Calculated results with some random noise added

approximate HSE06 gives the complex formed by boron substituting for carbon and fluorine substituting for carbon in 4H-carborundum a binding energy for neutral defects (energy cost of separating the pair) of 3.82 eV.

approximate HSE06 gives Be on Ga's site next to O on N's site in wurtzite GaN in P63mc a binding energy for (Be_{Ga}-O_{N})⁰ from Be_{Ga}⁻¹ + O_{N}⁺¹ (energy cost of separating the pair) of 0.79 eV.

approximate HSE06 predicts that the complex formed by barium substituting for hafnium and titanium substituting for hafnium in monoclinic hafnium(IV) oxide has a binding energy for (Ba_{Hf}-Ti_{Hf})⁻³ from Ba_{Hf}⁻² + Ti_{Hf}⁻¹ (energy cost of separating the pair) of -0.17 eV.

approximate HSE06 predicts that the complex formed by a substitutional indium dopant and an interstitial iron atom in elemental silicon has a binding energy for (In_{Si}-Feᵢ)⁺¹ from In_{Si}⁰ + Feᵢ⁺¹ (energy cost of separating the pair) of 0.84 eV.

approximate HSE06 gives La on Zr's site next to W on Hf's site in HfZrO4 in Pc (an ordered alloy) a binding energy for (La_{Zr}-W_{Hf})⁺² from La_{Zr}⁰ + W_{Hf}⁺² (energy cost of separating the pair) of 0.48 eV.

approximate HSE06 predicts that C on O's site next to Ge on Zr's site in monoclinic ZrO2 in P21/c (remark: some electrons of C_O–Ge_Zr(-4) may be the host's own) has a binding energy for (C_{O}-Ge_{Zr})⁻⁴ from C_{O}⁻² + Ge_{Zr}⁻² (energy cost of separating the pair) of -0.84 eV.

approximate HSE06 predicts that the complex formed by carbon substituting for oxygen and hafnium substituting for silicon in α-quartz silicon(IV) oxide in P3₂21 (remark: C_O–Hf_Si(-1) has rearranged away from the named sites) has a binding energy for (C_{O}-Hf_{Si})⁻¹ from C_{O}⁻¹ + Hf_{Si}⁰ (energy cost of separating the pair) of 0.5 eV.

approximate HSE06 predicts that the complex formed by hafnium substituting for aluminum and hafnium substituting for aluminum in theta-aluminum(III) oxide in C2/m has a binding energy for (Hf_{Al}-Hf_{Al})⁺² from Hf_{Al}⁺¹ + Hf_{Al}⁺¹ (energy cost of separating the pair) of -0.25 eV.